Estimates, from a fitted model

ML-estimated Debye temperature θ_D [K]:
Ni0.9Pd0.1S: 364
YCd3P3: 286
Ti4TeRh3: 303
TbCrGe3: 277
SnAu2Ag2Se4: 131
Al3Se5: 260
TaInPt: 276
TmP2: 353
Zr0.1Ti0.9: 356
CeIn2Cu: 220
Mn2.15B2P1.5Ir3.5: 311
R-3m Ce2Be17: 733
Li2Ga3As3: 323
Ti4Ru2O: 396
Ta1.98Nb0.02Se: 258
YCoMg3: 340
SmCo7O12: 583
La2Cu2SnP2: 303
La2Ge5W3: 278
LaGe3Pd: 278
Li2Cu3B: 319
Zn0.95Fe0.05: 317
SmBi2: 158
CdHgTe2: 144